Estimates, from a fitted model

One useful number: In$_{0.87}$Ga$_{0.13}$P has an ML-estimated bandgap of 1.51 eV. One useful number: ZnMnS$_2$ has an ML-estimated bandgap of 3.04 eV. One useful number: Imm2 I$_6$Pb$_4$S has an ML-estimated bandgap of 2.05 eV. One useful number: SbIr2BF12 has an ML-estimated bandgap of 3.56 eV. One useful number: Cs$_2$Zn$_6$S$_7$ has an ML-estimated bandgap of 3.84 eV. One useful number: Mg$_{0.989}$Al$_{1.998}$Cr$_{0.01}$Zn$_{0.003}$O$_4$ has an ML-estimated bandgap of 5.17 eV. One useful number: Sb$_{1.94}$Nb$_{0.06}$WO$_6$ has an ML-estimated bandgap of 2.32 eV. One useful number: Al4SiO8 has an ML-estimated bandgap of 8.33 eV. One useful number: Bi$_3$B$_{0.96}$Al$_{0.04}$WO$_9$ has an ML-estimated bandgap of 4.08 eV. One useful number: Ag2Se4SiSr has an ML-estimated bandgap of 1.59 eV. One useful number: Ta$_2$Cd$_2$Ga$_2$Ag$_2$Se$_{11}$ has an ML-estimated bandgap of 1.71 eV. One useful number: Zr$_6$NdB$_2$N$_{11}$ has an ML-estimated bandgap of 2.38 eV.